# A fitted model's guesses (not first-principles results)

With ML-HSE06 with spin–orbit coupling, we obtain for Al0.25Ga0.75As0.6875P0.3125/In0.0625Al0.9375As on In0.4375Al0.5625P(001) (remark: this method failed a lab check) a band offset CBM(In<sub>0.0625</sub>Al<sub>0.9375</sub>As) − CBM(Al<sub>0.25</sub>Ga<sub>0.75</sub>As<sub>0.6875</sub>P<sub>0.3125</sub>) of -0.2 eV.
With ML-r2SCAN+rVV10, we obtain for amorphous HfO<sub>2</sub>–Al<sub>2</sub>O<sub>3</sub>–TiO<sub>2</sub> (60.8 mol% HfO<sub>2</sub>, 17 mol% Al<sub>2</sub>O<sub>3</sub>, 22.2 mol% TiO<sub>2</sub>) (remark: a learned potential made the glass) an energy of formation from the elements of -3.5 eV per atom.
Calculations on orthorhombic CdCaO<sub>2</sub> (Fmmm) with ML-r²SCAN yield a total (electronic + ionic) dielectric constant of 15.
With ML-r2SCAN with HSE06 band edges, we obtain for a Ta<sub>2</sub>AlC/β-Ga<sub>2</sub>O<sub>3</sub>(100) Schottky junction (remark: this method failed a lab check) a Schottky barrier to the conduction band of 0.1 eV.
Calculations on aluminum antimonide/AlP<sub>0.375</sub>Sb<sub>0.625</sub> grown on InSb(110) with ML-HSE06 with spin–orbit coupling (remark: this method failed a lab check) yield a band offset CBM(AlP<sub>0.375</sub>Sb<sub>0.625</sub>) − CBM(AlSb) of -0.7 eV.
With ML-HSE, we obtain for Zn12TiSe13 (I-4) an estimated VBM–CBM gap of 1.5 eV.
With ML-r2SCAN+rVV10, we obtain for GaAsS₄ (I4̄) an isotropic average of the lattice thermal conductivity tensor at 300 K without isotopic disorder (phonon Boltzmann equation, r2SCAN meta-GGA) of 6 W/m-K.
Calculations on Li₂FrI₃ (P4̄m2) with ML-r2SCAN+rVV10 yield a conduction-band effective mass of 0.3 m_e.